Estimates for ideal, clean interfaces

## Tc(10-10) deposited on RbSmSe2(10-14)
ML-predicted r2SCAN+rVV10 results
remark: this method failed a lab check: work of separation
work of separation W_sep: 1.56 J/m²

## TaTe2(20-1) deposited on TaSb2(10-1)
ML-predicted r2SCAN+rVV10 results
work of separation W_sep: 0.46 J/m²

## hexagonal ZnS(0001)A deposited on NaErS2(0001)
ML-predicted r2SCAN+rVV10 results
work of separation W_sep: 0.39 J/m²

## MoO3(100) deposited on CaZn2P2(10-11)
ML-predicted r2SCAN+rVV10 results
work of separation W_sep: 0.79 J/m²

## Sb(01-15) deposited on Ge2Sb2Te5(0001)
ML-predicted r2SCAN+rVV10 results
remark: this method failed a lab check: work of separation
work of separation W_sep: 0.24 J/m²

## RbSmS2(10-14) deposited on Sr2PdO3(001)
ML-predicted r2SCAN+rVV10 results
work of separation W_sep: 0.79 J/m²

## CrB(111) deposited on β-W(100)
ML-predicted r2SCAN+rVV10 results
work of separation W_sep: 5.62 J/m²

## Sc(0001)/C-terminated tungsten carbide-structured WC(0001)
ML-predicted r2SCAN+rVV10 results
remark: this method has passed no lab check, and failed one on pairs that react
work of separation W_sep: 7.85 J/m²

## Pbcn V2C(010) on P42/mnm MoO2(101)
ML-predicted r2SCAN+rVV10 results
work of separation W_sep: 4.31 J/m²

## Ta2C(01-11) deposited on AlB2(0001)
ML-predicted r2SCAN+rVV10 results
work of separation W_sep: 3.63 J/m²

## Ag(100) deposited on Rb2Se3(110)
ML-predicted r2SCAN+rVV10 results
remark: this method failed a lab check: work of separation
work of separation W_sep: 0.7 J/m²

## TaTe4(100) deposited on Pt2Si(101)
ML-predicted r2SCAN+rVV10 results
work of separation W_sep: 1.14 J/m²